Values estimated by a neural network.

At the ML-RPBE level, the MnPt₅Ag₂ (110) surface (space group I4/mmm, no. 139) shows a RPBE adsorption energy of S of -1.54 eV.